Output of a DFT surrogate for real and hypothetical materials.

1. Ca2YInO in P4/mmm: ML-HSE06 hybrid DFT estimated bandgap energy 0.00 eV